Surrogate-model predictions

{"compound": "θ-Al2O3", "system": "Hf_Al-Ta_Al complex", "method": "ML-HSE06", "binding energy of the +2 complex [eV]": -0.25}
{"compound": "diamond cubic Si", "space_group": "Fd-3m", "system": "nearest-neighbour configuration of Ag substituting for Si and substitutional In on the Si site", "method": "ML-predicted HSE06", "equilibrium binding energy at mid-gap [eV]": 0.97}
{"compound": "β-Ga2O3", "space_group": "C2/m", "system": "substitutional P on the O sublattice beside Mg substituting for Ga", "method": "ML-HSE06", "remark": "shallow levels aren't counted", "ε(-1/-2) above the valence band maximum [eV]": 3.23}
{"compound": "GaAs", "system": "interstitially diffusing Zr in charge state +4, zinc-blende", "method": "ML-estimated HSE06", "hopping barrier for long-range diffusion [eV]": 2.25}